1. amorphous Al0.5Tm0.5O0.6N0.6/Si: ML-r²SCAN with hybrid band edges (remark: a learned potential made the glass; this method failed a lab check; 4f levels left out) electron barrier 1.14 eV
2. cubic ErSb(100) on top of cubic CaS(100): ML-r²SCAN+rVV10 (remark: this method failed a lab check) work of separation 0.68 J/m²
3. AlN8 (space group P6/mmm): ML-r²SCAN predicted band gap 0.00 eV
4. TlAu2Cd3 (space group C2/m): ML-r²SCAN predicted band gap 0.00 eV